These calculated values have been blurred a little, so none is exact

crystal	system	functional	remark	migration barrier (in all three dimensions) [eV]
tetragonal ZrO2	+1 state of mobile interstitial Na	approximate r2SCAN	With this defect the whole of the smaller supercell can distort from the tetragonal structure, and fall in r2SCAN by 0.2 eV; The lowest form's or the saddle's largest moves, in the smaller cell and then in HSE06, add up to over 0.8 Å, so HSE06's value is less sure	2.78